Estimates for ideal, clean interfaces

MgAu (110) deposited on ThRh₃ (100) by estimated r2SCAN+rVV10 -> separation work 2.98 J/m^2
Y₂C (0001) deposited on Ta₂Ni (110) by estimated r2SCAN+rVV10 -> separation work 3.04 J/m^2
CoSi (100) deposited on ZnIn₂Te₄ (100) by estimated r2SCAN+rVV10 (remark: this method failed a lab check: work of separation) -> separation work 0.96 J/m^2
Nb₅N₆ (10-10) deposited on Bi₂Ir₂O₇ (100) by estimated r2SCAN+rVV10 -> separation work 3.31 J/m^2
Pd₂₀Te₇ (11-20) deposited on ZrGe (001) by estimated r2SCAN+rVV10 -> separation work 2.72 J/m^2
CuS₂ (110) deposited on Co₂FeAl (110) by estimated r2SCAN+rVV10 -> separation work 2.78 J/m^2
Zr₃O (11-23) deposited on TaO₂ (100) by estimated r2SCAN+rVV10 -> separation work 2.7 J/m^2
Mo₂B (101) deposited on Al (100) by estimated r2SCAN+rVV10 -> separation work 4.28 J/m^2
Pd₂Ge (10-10) deposited on CaO₂ (001) by estimated r2SCAN+rVV10 (remark: this method failed a lab check: work of separation) -> separation work 0.86 J/m^2
Pbam Ru5Si3(010) on Pmmn RuB2(110) by estimated r2SCAN+rVV10 -> separation work 4.59 J/m^2
NaYS₂ (10-14) deposited on Bi₂OS₂ (001) by estimated r2SCAN+rVV10 -> separation work 0.81 J/m^2
SrSb₂O₆ (10-11) deposited on GaF₃ (01-12) by estimated r2SCAN+rVV10 -> separation work 1.09 J/m^2